# Learned estimates of DFT results for possibly hypothetical materials

When Tb$_2$MgGaTeSe$_3$ (C2/m) is calculated with ML-r2SCAN, the formation energy from the elements is -1.54 eV/atom.

When the (010) surface of aluminum telluride (Al$_2$Te$_5$) (Cc) is calculated with ML-r²SCAN+rVV10, the γ$_{surf}$ is 0.33 J m-2.

When the (02$\bar{2}$1) surface of potassium gadolinium sulfide (KGdS$_2$) (R$\bar{3}$m) (from the bulk band edges) is calculated with ML-r²SCAN+rVV10, the valence band maximum below the vacuum level is 4.99 eV.

When Ir migration by the interstitial mechanism in Pt2IrO6 (Pbcn) (charge: 2, path: the easiest) is calculated with ML-r²SCAN on a learned potential's paths, the E$_{mig}$ is 1.15 eV.

When CaLa$_7$Zn$_7$CrAg$_{24}$ (I$\bar{4}$m2) is calculated with ML-r2SCAN, the modulus of rigidity is 21.3 GPa.

We ran ML-HSE06 + SOC on InP/Al0.25Ga0.75As0.5Sb0.5 on InP(110) (remark: this method failed a lab check) and found that its band offset VBM(InP) − VBM(Al$_{0.25}$Ga$_{0.75}$As$_{0.5}$Sb$_{0.5}$) is -0.73 eV.

When non-crystalline Si$_{0.77}$Ta$_{0.21}$Sc$_{0.02}$O$_{1.252}$N$_{0.562}$ is calculated with an ML model of a learned potential, the dens. is 3.77 g/cm^3.

We ran ML-r2SCAN on lanthanum magnesium cobalt arsenide (La$_2$MgCo$_3$As$_4$) (P$\bar{4}$m2) and found that its bulk modulus K is 99 GPa.

We ran ML-r²SCAN+U on Tb(SeO$_3$)F (10$\bar{2}$) (P2$_1$/m) (remark: 4f levels left out) and found that its valence band maximum below the vacuum level is 6.78 eV.

When ordered Hg$_{0.5}$Cd$_{0.5}$Se (R3m) is calculated with ML-HSEsol (remark: without LO-TO splitting), the highest optical phonon frequency at Γ is 186 1/cm.

When K2Na3Zn3H8SeF (P21/m) is calculated with ML-r2SCAN, the electron effective mass m* is 0.50 m0.

When β-AlIn0.25Ga0.75O3/β-Ga2O3 on β-Al0.25In0.25Ga1.5O3(−201) is calculated with an ML model of a dielectric-dependent hybrid + SOC (remark: this method failed a lab check), the band offset CBM(β-Ga$_2$O$_3$) − CBM(β-AlIn$_{0.25}$Ga$_{0.75}$O$_3$) is -0.65 eV.

When BaY$_6$In$_2$AgIrRh$_3$ (P4/mmm) is calculated with ML-r2SCAN, the formation energy from the elements is -0.70 eV/atom.

When the interface of Ge with AlAs$_{0.625}$P$_{0.375}$ grown on Si(110) is calculated with ML-HSE06 + SOC (remark: this method failed a lab check), the band offset VBM(Ge) − VBM(AlAs$_{0.625}$P$_{0.375}$) is 1.50 eV.

We ran ML-r2SCAN on NaNbS6 (Cc) and found that its formation energy from the elements is -0.78 eV/atom.

We ran ML-r²SCAN+rVV10 with HSE06 band edges on an orthorhombic SrH$_2$(100)/rhombohedral B$_6$O(10$\bar{1}$1) junction, fit 2 and found that its band offset VBM(SrH$_2$) − VBM(B$_6$O) is -0.76 eV.

When non-crystalline 72.9ZrO$_2$·16.6TiO$_2$·6.6Nb$_2$O$_5$·3.9Al$_2$O$_3$ is calculated with ML-r²SCAN+rVV10 (remark: a learned potential made the glass), the energy of formation from the elements is -3.48 eV/atom.

We ran ML-r²SCAN+rVV10 with HSE06 band edges on single-layer WSSe (S side down) contacted by Nb$_2$CS$_2$ (remark: this method failed a lab check) and found that its electron barrier height is 1.51 eV.

When IrBi2 (Pnnm, orthorhombic) is calculated with ML-r²SCAN+rVV10, the ħω_p is 3.97 eV.

When BaCu2O4 (Imma) is calculated with ML-r²SCAN+U, the bulk modulus K is 65 GPa.

We ran ML-r²SCAN with HSE06 band edges on a substitutional Gd impurity at the Ag site in silver zinc tin sulfide (Ag$_2$ZnSnS$_4$) (I$\bar{4}$) (defect formation energy minimized over growth conditions) (remark: further charges may be stable) and found that its defect formation energy at mid-gap is 1.57 eV.

When an orthorhombic LiC(101)/tetragonal MgGeP$_2$(100) junction is calculated with ML-r²SCAN+rVV10 with HSE06 band edges, the band offset VBM(LiC) − VBM(MgGeP$_2$) is -2.60 eV.

We ran ML-r2SCAN on non-crystalline Co$_{45}$B$_{55}$ (remark: a learned potential made the glass) and found that its energy of formation from the elements is -0.04 eV/atom.

When a neutral Rh vacancy in rhodium telluride (Rh$_3$Te$_4$) (R$\bar{3}$m) (Rh-rich) is calculated with ML-r²SCAN+rVV10, the formation energy is 1.08 eV.